# Learned estimates of DFT results

amorphous Si57Sr38La5 oxide by ML-r2SCAN+rVV10 (remark: a learned potential made the glass) => ΔE$_f$ -3.21 eV per atom